# Estimates from a network trained on simulations for materials that may not exist

We ran ML-DD-r2SCANH with spin-orbit coupling on ordered GaSb₀.₂₅As₀.₇₅ (Amm2) and found that its predicted band gap is 0.7 eV.
When Sr4In2O7 (P21/c) is calculated with ML-DFT-HSE06, the predicted band gap is 3.2 eV.
When CsKTe (P-62m) is calculated with ML-HSEsol, the predicted band gap is 2.7 eV.
We ran ML-DFT-HSE06 on NiPtF₆ (P2) and found that its predicted band gap is 4.0 eV.
When Na₃LaBi₂Se₆ (C2/m) is calculated with ML-DFT-HSE06, the predicted band gap is 2.5 eV.
When PdVSe₄ (P6₃/mmc) is calculated with ML-DFT-HSE06, the predicted band gap is 0.0 eV.
We ran ML-DFT-HSE06 on KCuCrSe3 (P21/m) and found that its predicted band gap is 0.0 eV.
We ran ML-DFT-HSE06 on C10H4N2In6 (P-1) and found that its predicted band gap is 1.4 eV.
We ran ML-DFT-HSE06 on RbCeCl₄ (C2/c) and found that its predicted band gap is 4.3 eV.
We ran ML-DFT-HSE06 on NaTl₃Br₆ (P2₁/c) and found that its predicted band gap is 2.2 eV.
We ran ML-DFT-HSE06 on SrZr2N2O2 (P-1) and found that its predicted band gap is 3.0 eV.
We ran ML-DFT-HSE06 on C₃₈H₃₂O₄Si₄ (P-1) and found that its predicted band gap is 3.7 eV.
We ran ML-HSE06 with spin-orbit coupling on MgSeO4·2H2O (R3) and found that its predicted band gap is 6.2 eV.
We ran ML-DFT-HSE06 on CuPd7S8 (P2/m) and found that its predicted band gap is 0.1 eV.
When Cs₄MgBi₂ (P2₁/c) is calculated with ML-HSE06 with spin-orbit coupling, the predicted band gap is 0.5 eV.
When BeIn₂SnP₄ (I-42m) is calculated with ML-HSEsol, the predicted band gap is 1.6 eV.